Values estimated by a neural network for possibly hypothetical materials (not simulated directly).

ML-r2SCAN meta-GGA run on Y3Co6Pb5 [Immm], neutral Co vacancy, Co-rich finished: formation energy = -0.07 eV
ML-HSE06+SOC run on In0.75Ga0.25As0.5Sb0.5/In0.25Ga0.75As0.6875Sb0.3125 on Al0.8125Ga0.1875Sb(001) (remark: this method failed a lab check) finished: band offset CBM(In0.25Ga0.75As0.6875Sb0.3125) − CBM(In0.75Ga0.25As0.5Sb0.5) = -0.08 eV
ML-r2SCAN with hybrid band edges run on film of a-Y0.8Nb0.2O1.7 on monolayer WS2 (remark: a learned potential made the glass; this method failed a lab check) finished: band offset CBM(Y0.8Nb0.2O1.7) − CBM(WS2) = 2.53 eV
ML-r2SCAN+rVV10 run on amorphous Sb31Si19Te34Se16 (remark: a learned potential made the glass) finished: formation energy E_f = -0.03 eV atom⁻¹
ML-r2SCAN+rVV10 run on B15.2Y14.8La10O60 glass (remark: a learned potential made the glass) finished: E-modulus = 86 GPa
ML-r2SCAN+rVV10 run on Ti13.08Ta12.76Al5.1Nb0.96O68.1 glass (remark: a learned potential made the glass) finished: formation energy E_f = -3.14 eV atom⁻¹
ML-r2SCAN+rVV10 run on Rb2SiO3(001) slab [#4] finished: ionization potential = 3.66 eV
ML-r2SCAN meta-GGA run on ZrTiPo(40-1) slab [#12] finished: WF = 3.61 eV